MgTa2O6 [C2/m], at 300 K
functional: ML-r2SCAN
lattice thermal conductivity κ_pure of isotopically pure material: 6.5 W m⁻¹ K⁻¹

Y4Sc8ZnCd4S23 [P-3c1], at 300 K
functional: ML-r2SCAN
lattice thermal conductivity κ_pure of isotopically pure material: 2.06 W m⁻¹ K⁻¹

orthorhombic NbInBa4O8 [Cmmm], calculated at 300 K
functional: ML-r2SCAN
lattice thermal conductivity κ_pure of isotopically pure material: 3.16 W m⁻¹ K⁻¹

tetragonal VSb3O6 [P4/ncc], calculated at 300 K
functional: ML-r2SCAN+U
lattice thermal conductivity κ_pure of isotopically pure material: 2.48 W m⁻¹ K⁻¹

tetragonal YAcSbAsS8 [I41/acd], calculated at 300 K
functional: ML-r2SCAN
lattice thermal conductivity κ_pure of isotopically pure material: 0.91 W m⁻¹ K⁻¹

orthorhombic Al4CdP4Se [Imm2], temperature: 300
functional: ML-r2SCAN
isotopically pure average lattice thermal conductivity at 300 K (r2SCAN, BTE): 14.3 W m⁻¹ K⁻¹

tetragonal Zn2PI [I-42d]
functional: ML-r2SCAN
isotopically pure average lattice thermal conductivity at 300 K (r2SCAN, BTE): 1.14 W m⁻¹ K⁻¹

trigonal RaBPO5 [P3221], calculated at 300 K
functional: ML-r2SCAN
lattice thermal conductivity κ_pure of isotopically pure material: 2.33 W m⁻¹ K⁻¹

orthorhombic TiLa2O5
functional: ML-r2SCAN
isotopically pure average lattice thermal conductivity at 300 K (r2SCAN, BTE): 2.80 W m⁻¹ K⁻¹

C7H9CuIN [C2/c], at 300 K
functional: ML-r2SCAN
lattice thermal conductivity κ_pure of isotopically pure material: 1.25 W m⁻¹ K⁻¹

BaSiTeSe2 [Pnma], temperature: 300
functional: ML-r2SCAN
isotopically pure average lattice thermal conductivity at 300 K (r2SCAN, BTE): 0.66 W m⁻¹ K⁻¹

tetragonal SrHBr [P4/nmm], calculated at 300 K
functional: ML-r2SCAN
lattice thermal conductivity κ_pure of isotopically pure material: 3.2 W m⁻¹ K⁻¹

monoclinic AlAsSe [C2/m], calculated at 300 K
functional: ML-r2SCAN+rVV10
lattice thermal conductivity κ_pure of isotopically pure material: 10.0 W m⁻¹ K⁻¹

Tl3GeZrS4I [P41], temperature: 300
functional: ML-r2SCAN+rVV10
isotopically pure average lattice thermal conductivity at 300 K (r2SCAN, BTE): 0.39 W m⁻¹ K⁻¹

orthorhombic PtCa2H4 [Pmmn], calculated at 300 K
functional: ML-r2SCAN
lattice thermal conductivity κ_pure of isotopically pure material: 3.4 W m⁻¹ K⁻¹

hexagonal BiBPb9Br10O7 [P6322], calculated at 300 K
functional: ML-r2SCAN
lattice thermal conductivity κ_pure of isotopically pure material: 0.43 W m⁻¹ K⁻¹

Hg3ZnS4 [I-42m]
functional: ML-r2SCAN+rVV10
isotopically pure average lattice thermal conductivity at 300 K (r2SCAN, BTE): 0.54 W m⁻¹ K⁻¹

cubic AlAsTe [P213], calculated at 300 K
functional: ML-r2SCAN
lattice thermal conductivity κ_pure of isotopically pure material: 7.0 W m⁻¹ K⁻¹

YLuZrTiSb2O12 [P-1]
functional: ML-r2SCAN
isotopically pure average lattice thermal conductivity at 300 K (r2SCAN, BTE): 3.4 W m⁻¹ K⁻¹

Ca3As3H4ClO12 [Pmmn], at 300 K
functional: ML-r2SCAN
lattice thermal conductivity κ_pure of isotopically pure material: 1.79 W m⁻¹ K⁻¹

cubic In4SiS4 [Pa-3], temperature: 300
functional: ML-r2SCAN+rVV10
isotopically pure average lattice thermal conductivity at 300 K (r2SCAN, BTE): 4.2 W m⁻¹ K⁻¹

BaFe12O19 [P63mc], at 300 K
functional: ML-r2SCAN
lattice thermal conductivity κ_pure of isotopically pure material: 4.2 W m⁻¹ K⁻¹

CdAlPSe [R3m]
functional: ML-r2SCAN
isotopically pure average lattice thermal conductivity at 300 K (r2SCAN, BTE): 13.7 W m⁻¹ K⁻¹

orthorhombic SnZnCd2Cs2Sb4 [C222], temperature: 300
functional: ML-r2SCAN
isotopically pure average lattice thermal conductivity at 300 K (r2SCAN, BTE): 0.71 W m⁻¹ K⁻¹